These notes report only estimates from a machine-learned model of what the named methods would give, not calculations or measurements. Some random noise has been added.

If ML-HSE06 is used for a pair of adjacent defects in bixbyite In2O3 comprising Mn on the In sublattice and the C interstitial, the resulting defect-pair binding energy (all species neutral, positive for attraction) is about 1.3 eV.
The ML-HSE06 number for the pair binding strength (energy by which the neutral pair lies below its separate neutral constituents) of the Nb interstitial and Cl at an interstitial site on neighbouring sites in ZnO is 3.9 eV.
The pair stabilization energy (energy saved by combining two neutral defects into a neutral complex) obtained with ML-HSE06 for an extra Mn atom between lattice sites and an interstitial Mn atom on neighbouring sites in zinc-blende GaP is 2.0 eV.
For a system consisting of the first-neighbour pair formed by the Na-on-Al substitution and a single C interstitial in θ-Al2O3 (remark: all defects neutral), the ML-HSE06 pairwise binding energy is about 3.9 eV.
For the B interstitial directly beside Se at a site normally held by O in Ga2O3 (C2/m), the defect-pair binding energy (all species neutral, positive for attraction) at the ML-HSE06 level of theory is about -1.16 eV.
This section concerns Ta at a site normally held by Ce next to Zn at an interstitial site in CeO2, whose association energy (energy released on pairing, with all species neutral) in ML-HSE06 is 1.69 eV.
For the first-neighbour pair formed by the S_O substitutional defect and a single S atom replacing O in BeO (P63mc) (remark: all defects neutral), ML-HSE06 gives the defect-pair binding energy as -0.5 eV.
If you need the pairwise binding energy for the Mn_Ga substitutional defect and a single Pd atom replacing Ga on neighbouring sites in Ga2O3 (C2/m) (remark: all defects neutral), ML-HSE06 gives 0.49 eV.
For a single O interstitial and an interstitial W atom in adjacent positions in the wurtzite BeO lattice, the pair stabilization energy (energy saved by combining two neutral defects into a neutral complex) expected from ML-HSE06 is 6.2 eV.
Estimated binding energy (drop in energy from two distant neutral defects to one neutral pair) for bulk hexagonal BN containing Ru at a site normally held by B and Fe substituting for B as nearest neighbours (ML-HSE06): 1.0 eV.
Using ML-HSE06, we find that the association energy (energy released on pairing, with all species neutral) for an extra N atom between lattice sites next to substitutional P on the O site in θ-Al2O3 is 2.8 eV.
Evaluating the neutral-state binding energy for an extra Al atom between lattice sites and interstitial Na on neighbouring sites in Sc2O3 with ML-HSE06 gives -0.81 eV.
